Estimated by a model fitted to DFT

When a missing nitrogen atom beside the nitrogen vacancy in wurtzite GaN in P63mc is calculated with estimated HSE06, the binding energy evaluated at mid-gap is -0.23 eV.
When the nearest-neighbour pair of Sr occupying one B site and Nb occupying one B site in h-BN in P63/mmc is calculated with surrogate HSE06, the binding energy in the neutral charge state is 2.62 eV.
We ran ML-predicted HSE06 on interstitially diffusing Ru carrying total charge 0 in ZrO2 in P21/c (monoclinic) and found that its energy barrier for diffusion (excluding formation) is 2.51 eV.
We ran ML-predicted HSE06 on a defect pair of a Te self-interstitial and vanadium in an interstitial position in zinc-blende CdTe in No. 216 (remark: shallow levels aren't counted) and found that its charge-state transition level (2+/+) referenced to the VBM is 0.4 eV.
We ran ML-estimated HSE06 on an interstitial Cu atom with Ga at an interstitial site as its nearest neighbour in β-Ga2O3 and found that its neutral binding energy is 1.21 eV.
We ran ML-estimated HSE06 on the Al monovacancy adjacent to the Cl_N substitutional defect in wurtzite AlN in P63mc and found that its binding energy of the complex formed via Cl_N(+2) + v_Al(0) → Cl_N–v_Al(+2) is 2.37 eV.
When Fe on interstitial sites carrying total charge 0 in HfZrO4 in Pc (ordered ferroelectric) is calculated with ML-predicted r2SCAN, the hopping barrier for long-range diffusion is 1.49 eV.
We ran ML-estimated HSE06 on Zn substituting for Mo with the C_Mo substitutional defect as its nearest neighbour in bulk 2H-MoS2 (remark: shallow levels aren't counted) and found that its 0/-1 thermodynamic level below the CBM is 1.1 eV.
We ran ML-predicted HSE06 on Zn occupying one Mg site in the first coordination shell of F at a site normally held by O in rock-salt MgO and found that its binding energy (positive if they attract) (between neutral defects) is 1.17 eV.
When a complex of C at an O site and a H interstitial in HfSiO4 in I41/amd is calculated with ML-HSE06 (remark: shallow levels aren't counted), the location of ε(0/-1) above the valence band edge is 2.88 eV.
When an empty Se lattice site and Ni at a site normally held by Zn on neighbouring sites in zinc-blende ZnSe is calculated with ML-estimated HSE06, the binding energy, neutral complex from neutral partners is 0.89 eV.
When the F_C-Si_i pair in 4H-SiC is calculated with ML-HSE06, the binding energy with pair and constituents neutral is 4.77 eV.